Machine-learned estimates follow: all values approximate what the named method would give, and none is a calculation or measurement. Some random noise has been added.

Applied to Mn on W's site next to interstitial Mn in 2H-WS2 (P63/mmc), surrogate HSE06 gives the binding energy (positive if they attract) (between neutral defects) as 1.75 eV.
Our surrogate HSE06 estimate of the pair binding energy for neutral defects (energy cost of separating the pair) for Ru on Y's site next to interstitial vanadium in cubic Y2O3 (Ia-3) is 4.5 eV.
In the surrogate HSE06 description of a pair made of a Si dopant on an As site and a Bi dopant on an As site in CuAu-type In0.5Ga0.5As (compositionally ordered alloy), the pairing energy (neutral defects, positive if bound) is 0.4 eV.
The predicted binding energy for neutral pair from neutral constituents (isolated defects minus complex) for a Cl interstitial defect neighboring a missing Te atom (Cl_i–v_Te) in cubic zinc telluride, using surrogate HSE06, is 5.6 eV.
What does surrogate HSE06 give for the binding energy (positive if they attract) (between neutral defects) of cerium-site ruthenium adjacent to oxygen-site tellurium in ceria (CeO₂)? 4.48 eV.
Applied to substitutional C on the O site complexed with substitutional Se on the O site in alpha-Al₂O₃, surrogate HSE06 gives the binding energy of the complex for neutral pair from neutral constituents (isolated defects minus complex) as 1.86 eV.
The surrogate HSE06 complex binding energy for neutral defects (energy cost of separating the pair) for interstitial B next to interstitial H in zinc-blende GaAs (F-43m) is about 2.6 eV.
With the surrogate HSE06 functional, the binding energy of the complex (isolated defects minus complex) for neutral pair from neutral constituents for Au in an interstitial position next to a Bi-on-O substitution in quartz-type GeO2 works out to 0.56 eV.
Evaluating the binding energy Eb (neutral defects, positive means attraction) for a P-on-S substitution neighboring interstitial vanadium in 2H-tungsten disulfide (P63/mmc) with surrogate HSE06 gives 2.1 eV.
Next is the C_{i}–Ag_{i} center in rutile germanium dioxide, where surrogate HSE06 puts the binding energy (neutral defects, positive = bound) at 1.9 eV.
Property: E_bind for neutral pair from neutral constituents (positive = bound); system: Cl on O's site next to Cu on Al's site in theta-Al2O3 (C2/m); surrogate HSE06 value: 5.4 eV.
Note that the surrogate HSE06 binding energy (positive if they attract) (between neutral defects) for a pair made of a platinum-for-gallium substitution and a beryllium-for-zinc substitution in InGaZnO4 (IGZO) (No. 10, ordered alloy structure) is 0.6 eV.
